## LaScO3/La0.5Y0.5ScO3 on Ba0.5Pb0.5TiO3(001)
an ML model of a dielectric-dependent hybrid + spin-orbit coupling results
remark: this method failed a lab check
valence band offset (LaScO₃ relative to La₀.₅Y₀.₅ScO₃): 0.00 eV

## Nb₂Se in contact with AlN (0001̄)
ML-r²SCAN with HSE06 band edges results
remark: this method failed a lab check
Schottky barrier height for electrons: 2.79 eV

## AcB3Br12 in P-4
ML-r2SCAN results
estimated VBM–CBM gap: 4.47 eV

## Ca1 Te4 Zn3 in No. 223
ML-HSE06 results
electronic dielectric constant: 6.58

## (0001)-oriented In1 La3 O6 surface in No. 146
ML-r2SCAN results
specific surface energy: 0.92 J m-2

## Zn2Cr3O8 in P63mc
ML-r²SCAN+U results
conduction-band effective mass: 6.3 m_e

## amorphous Si77Y19Al4 oxide
an ML model of a learned potential results
ρ_mass: 2.74 g/cm3

## Bi2OSe2 in P4/nmm, (001) surface
ML-r²SCAN+rVV10 results
E_vac − E_VBM: 5.43 eV

## (001)-oriented Ba1 Bi1 Rb1 surface in No. 62
ML-r²SCAN+rVV10 results
specific surface energy: 0.42 J m-2

## a-SiO₂/a-HfO₂ (oxide layer: 50% In + 50% Th)
ML-r2SCAN results
remark: a learned potential made the glass; this method failed a lab check; the HfO2 is largely crystalline
threshold-voltage change (ΔVTH): -0.214 V

## Be3 Cd1 Se4 in No. 215, cadmium-on-selenium antisite defect
ML-HSE06 results
remark: further charges may be stable
trap level Et − Ev (+1/0): 2.10 eV

## Fe5 Ge2 in No. 12, Ge/Fe site exchange, charge: 0
ML-r2SCAN results
site-exchange energy for two neighboring atoms: 1.18 eV